ML-r2SCAN meta-GGA predicts that trigonal Ti6C5Sb (P-3m1) has a visible light transmittance of a 10 nm film of 29.8 %.
ML-r2SCAN meta-GGA gives a neutral V_Cu center in rhombohedral In2CuAl3 (R-3m) a vacancy-induced change in total magnetic moment of 0.005 Bohr magnetons.